Estimates, from a fitted model

# ML-estimated thermal conductivity [W m⁻¹ K⁻¹]; ML-estimated Debye temperature [kelvin]; ML-estimated volume per atom [Å³/atom]
PdCl₄ = 3.26 166 24.2
CaAg4As6O18 = 1.84 334 13.23
Mg2Ge0.51C0.49 = 5.2 596 17.63
InSnO₃ = 7.8 331 15.20
Rb₃VSe₄ (#217) = 0.71 139 34.3
Sr₂Ni₃(BiO)₂ = 6.7 211 19.05
ErAsS = 4.34 317 19.93
Si₀.₉₆Tl₀.₀₄ (#227) = 20.3 514 20.6
Sr₃Nd₆Tm₄O₁₈ = 1.70 395 14.98
CrSe₃Si = 1.96 262 22.0
PbZr₂F₁₀ (#15) = 1.15 293 13.79
Li₂Gd₀.₅YLu₀.₅F₈ = 3.62 384 12.08
GaFe₃Se₂ = 6.1 261 16.56
Tl3SbSe3 = 0.318 107 29.5
BiGaSe3 = 0.75 179 27.2
GaSnSe₃ = 1.20 187 26.4
K₂YHoF₈ = 2.68 338 15.13
Hg₀.₄₄Cd₀.₅₆Te = 1.09 145 33.8
Y₂Hf₃Fe₂Sb₂As = 3.43 278 20.1
SrPd₄As₁₂ = 3.71 257 19.92
AgScSe₂ = 1.08 216 22.1
AlSb₀.₉₉P₀.₀₁ = 31.8 297 28.9
K₂CsP = 0.74 169 35.0
NaAg2Cl3 = 0.438 179 22.2